Machine-learning estimates, not calculations

When Pt$_2$Si(100) grown on BiTi$_8$O$_7$(010) is calculated with ML-estimated r2SCAN+rVV10, the work of separation is 2.6 J m-2.